Crystal	Space group	System	Functional	E<sub>m</sub> [eV]
Ba1 O3 Sn1	Pnma	barium diffusing interstitially, ion charge: 2, path: the easiest	ML-r2SCAN on a learned potential's paths	0.49
Sc2O3	Ia-3	O migration by the vacancy mechanism, charge: -2, path: the easiest	ML-r2SCAN on a learned potential's paths	0.96
Ce1 Li2 Pb1 Se4	P2/m	cerium diffusing interstitially, ion charge: 2, path: the easiest	ML-HSE06 on a learned potential's paths	0.82
B6 Ba7 Fe1 O18	P-1	barium diffusion via vacancies, ion charge: 2, path: the easiest	ML-r2SCAN on a learned potential's paths	1.12